Estimates from a network trained on simulations for possibly hypothetical materials.

| compound | space group | method | r²SCAN adsorption energy of O [eV] |
|---|---|---|---|
| (001) Ti$_{4}$Pt$_{5}$ surface | I4/mmm, no. 139 | ML-r2SCAN | -0.71 |